Machine-learning estimates, not calculations

| Compound | Space group | Case | Method | Migration barrier [eV] |
|---|---|---|---|---|
| CdTe | F-43m | Ar migration by the interstitial mechanism, zinc-blende, charge 0 | ML-predicted r²SCAN | 0.72 |
| lithium tantalum oxide LiTaO₃ | No. 161 | As hopping between interstitial positions, rhombohedral, q=+1 | estimated r²SCAN | 1.02 |
| SiC | No. 216 | vacancy-mediated Sn diffusion on the C sublattice, 3C, q=-2 | estimated r²SCAN | 5.25 |
| gallium phosphide GaP | No. 216 | vacancy-mediated As diffusion on the P sublattice, zinc-blende, q=-1 | surrogate r²SCAN | 2.74 |
| Si2N2O | Cmc21 | Cl migration by the vacancy mechanism, orthorhombic, on N's site, paired with a vacancy of N, charge +3 | ML-estimated r²SCAN | 4.5 |
| ZnO | P63mc | Ar migration by the interstitial mechanism, wurtzite, charge 0 | ML-r²SCAN | 0.68 |
| zirconium oxide ZrO₂ | No. 137 | vacancy-mediated Ga diffusion on the Zr sublattice, tetragonal, q=-5 | surrogate r²SCAN | 2.6 |
| yttrium fluoride YF₃ | No. 62 | vacancy-mediated Te diffusion on the F sublattice, orthorhombic, q=0 | ML-r²SCAN | 1.91 |
| gallium nitride GaN | No. 186 | Zr hopping between interstitial positions, wurtzite, q=+2 | surrogate r²SCAN | 1.7 |
| titanium carbide TiC | No. 225 | vacancy-mediated Nb diffusion on the Ti sublattice, rock-salt | estimated r²SCAN | 5.4 |
| ZrSiO₄ | No. 141 | S hopping between interstitial positions, zircon-type, q=0 | ML-r²SCAN | 0.49 |
| tantalum nitride TaN | No. 187 | vacancy-mediated Re diffusion on the N sublattice, WC-type | surrogate r²SCAN | 4.89 |
| InGaAs2 | P-4m2 | He migration by the interstitial mechanism, ordered zinc-blende, charge +2 | surrogate r²SCAN | 0.68 |
| aluminum arsenide AlAs | No. 216 | vacancy-mediated N diffusion on the As sublattice, zinc-blende, q=+1 | ML-predicted HSE | 2.74 |
| indium oxide In₂O₃ | No. 206 | vacancy-mediated Fe diffusion on the In sublattice, bixbyite, q=-4 | ML-r²SCAN | 1.85 |
| nickel silicide NiSi | No. 62 | vacancy-mediated I diffusion on the Ni sublattice, orthorhombic | estimated r²SCAN | 2.46 |
| hafnium zirconium oxide HfZrO₄ | No. 7 | Cu hopping between interstitial positions, ordered ferroelectric, q=0 | estimated r²SCAN | 1.36 |
| copper oxide Cu₂O | No. 224 | Br hopping between interstitial positions, cuprite, q=+1 | ML-estimated r²SCAN | 0.35 |
| gallium arsenide GaAs | No. 216 | Co hopping between interstitial positions, zinc-blende, q=0 | estimated HSE | 0.3 |
| yttrium oxide Y₂O₃ | No. 206 | vanadium hopping between interstitial positions, bixbyite, q=+5 | estimated HSE | 2.07 |
| aluminum oxide Al₂O₃ | No. 12 | Sb hopping between interstitial positions, θ-phase, q=+3 | ML-predicted HSE | 1.44 |
| C | No. 227 | vacancy-mediated Cd diffusion on the C sublattice, diamond-cubic, q=0 | estimated HSE | 9.06 |
| aluminum nitride AlN | No. 186 | vacancy-mediated As diffusion on the Al sublattice, wurtzite, q=-1 | ML-predicted HSE | 2.97 |
| beryllium oxide BeO | No. 186 | W hopping between interstitial positions, wurtzite, q=0 | ML-estimated HSE | 1.86 |
| BAs | F-43m | Re migration by the interstitial mechanism, zinc-blende, charge -1 | ML-estimated r²SCAN | 1.73 |
| GeO2 | P42/mnm | Br migration by the interstitial mechanism, rutile, charge +1 | surrogate HSE | 0.65 |
| Si₃N₄ | No. 176 | Pt hopping between interstitial positions, β-phase, q=+2 | estimated r²SCAN | 0.71 |
| Ta | Im-3m | In migration by the vacancy mechanism, bcc, on Ta's site, paired with a vacancy of Ta | ML-predicted r²SCAN | 1 |
| SrTiO3 | I4/mcm | As migration by the vacancy mechanism, tetragonal, on O's site, paired with a vacancy of O, charge +1 | ML-r²SCAN | 1.5 |
| tantalum carbide TaC | No. 225 | vacancy-mediated Se diffusion on the Ta sublattice, rock-salt | ML-estimated r²SCAN | 5.14 |
| Si | Fd-3m | Sn migration by the vacancy mechanism, diamond-cubic, on Si's site, paired with a vacancy of Si, charge -2 | ML-estimated r²SCAN | 1.55 |
| ZnSe | F-43m | S migration by the interstitial mechanism, zinc-blende, charge 0 | ML-estimated r²SCAN | 0.65 |